Rough figures, taken from calculations and perturbed at random.

With exchange and correlation described by approximate HSE06 hybrid DFT, the association energy for neutral pair from neutral constituents (> 0 is attractive) for Si on Al's site next to a vacancy of Al in zinc-blende AlAs (F-43m) (remark: Si_Al–v_Al can rearrange into a lower defect; v_Al can rearrange into a lower defect) is 1.81 eV.
For a system consisting of interstitial fluorine diffusion in gallium arsenide (GaAs) (q=-1), the approximate r2SCAN meta-GGA Em (3D) is about 1.32 eV.
The association energy for Ge_C⁰ + Si_C⁰ ⇌ (Ge_C–Si_C)⁰ (> 0 is attractive) that approximate r2SCAN meta-GGA assigns to the Ge_C–Si_C complex in diamond (carbon) is about -3.3 eV.
The value we adopt for the approximate r2SCAN meta-GGA ΔE_seg per defect of Σ9(221) Co with S_i at GB site 1 is -0.76 eV.
Estimated association energy for Al_Ga⁰ + N_O⁺ ⇌ (Al_Ga–N_O)⁺ (> 0 is attractive) for the Al_Ga–N_O complex in monoclinic gallium oxide (approximate r2SCAN meta-GGA): about -0.1 eV.
Evaluating the Q (diffusion) for diffusion of the Ge_Cu-V_Cu complex in copper (Cu) with approximate r2SCAN meta-GGA gives about 1.9 eV.
[approximate HSE06 with spin–orbit coupling] The change in n-type Schottky barrier height for the carbon impurity occupying silicon site 3 in plane 3, surrounded by 4 Si, at an amorphous Ti0.50Si0.50 contact on silicon (sample 7) is about 0.00 eV.
The table lists the approximate HSE06 hybrid DFT (+/0) level relative to the valence band maximum for La_Hf in monoclinic hafnium oxide (P21/c, No. 14) (remark: the host may rearrange around La_Hf(+1)) as about 0.43 eV.
